Machine-learning estimates, not calculations

Compound & Theory & Remark & Result \\
\hline
Er(0001) (P6_3/mmc)/GdNbO4(010) (C2/c) junction & ML-r²SCAN+rVV10 & this method failed a lab check: work of separation & work of separation (WoS) 1.91 J/m2 \\
TaRu(101) (P4/mmm)/BeO(11-20) (P6_3mc) junction & ML-r²SCAN+rVV10 & this method failed a lab check: work of separation & work of separation (WoS) 1.12 J/m2 \\
WN(10-12) (P-6m2)/K2Se3(110) (Cmc2_1) junction & ML-r²SCAN+rVV10 & this method failed a lab check: work of separation & work of separation (WoS) 1.74 J/m2 \\
MgAu(100) (Pm-3m)/GeSe(100) (Pnma) junction & ML-r²SCAN+rVV10 & this method failed a lab check: work of separation & work of separation (WoS) 1.02 J/m2 \\
CuAu(110) (P4/mmm)/TaON(11-1) (P2_1/c) junction & ML-r²SCAN+rVV10 & this method failed a lab check: work of separation & work of separation (WoS) 1.24 J/m2 \\
TiN(001)/Mo-terminated A15-type Mo3Si(001) & ML-r²SCAN+rVV10 & this method has passed no lab check, and failed one on pairs that react & interfacial cleavage energy 2.37 J/m2 \\
SrTiO3(110) (Pm-3m)/LaGaO3(001) (Pnma) junction & ML-r²SCAN+rVV10 & - & work of separation (WoS) 3.06 J/m2 \\
LaTe(100) (Fm-3m)/Li3Sb(100) (Fm-3m) junction & ML-r²SCAN+rVV10 & this method failed a lab check: work of separation & work of separation (WoS) 0.98 J/m2 \\